Estimates, from a fitted model

For each compound: ML-estimated heat of formation [eV/atom]; ML-estimated modulus of compression [GPa]
HfAlAu2: -0.60 160
Cs2ZrSe3: -1.6 19
BaCaNb2Ag2O8: -2.5 100
Ag2Se2Te3O11: -0.9 36
ZnH2SeO5: -1.2 50
AgSe: -0.10 41
LiClO3 [No. 198]: -0.77 28
VAg2O3: -1.4 80